Ba2SrAl2N4 (Pnna, #52), V_Ba migration, ion charge: 2, path: the easiest / ML-r2SCAN on a learned potential's paths / Em 0.89 eV
Mg3La on top of Cd2SeTe(110) / ML-r2SCAN with HSE06 band edges (remark: this method failed a lab check) / φBn -0.34 eV
Ge2PbAs3 (C2/m), Pb vacancy / ML-r2SCAN+rVV10 with HSE06 band edges (remark: further charges may be stable) / ε(0/−1) − Ev 0.03 eV
TbY8Ge2C3 (Fmm2, #42), (001) face / ML-DFT-r2SCAN / electron work function 2.99 eV
P63/mmc Ta4AlC3(0001) on I4/mmm WSi2(101) / ML-r2SCAN+rVV10 (remark: this method failed a lab check) / ideal work of separation 4.41 J/m^2
amorphous Zr0.8Y0.2O1.9 in contact with GaN / ML-r2SCAN with hybrid band edges (remark: a learned potential made the glass; this method failed a lab check) / conduction-band offset (Zr0.8Y0.2O1.9 minus GaN) 1.37 eV
SrZnGe (P63/mmc), Zn and Ge on each other's sites, charge: 0 / ML-DFT-r2SCAN / energy required to interchange two atoms on nearby lattice sites 1.01 eV
amorphous Y65Au35 oxide / ML-r2SCAN with HSE06's shift (remark: a learned potential made the glass; this method failed a lab check) / estimated Tauc gap 3.66 eV
ordered Ba1.75Sr0.25CaAl2As4 (C2/m, #12), 300 K / ML-r2SCAN+rVV10 / lattice contribution to thermal conductivity in the isotopically pure limit 1.59 W/m-K
KErO2 (R-3m, #166), magnesium-on-erbium substitution / ML-r2SCAN with HSE06 band edges (remark: further charges may be stable; 4f levels left out) / ε(0/−1) − Ev 1.22 eV
Mg2CoB5 (Cmcm, #63), (170) face / ML-DFT-r2SCAN / electron work function 4.18 eV
AlZn3BiS6 (P2/m, #10) / ML-r2SCAN+rVV10 / electron band mass 0.55 mₑ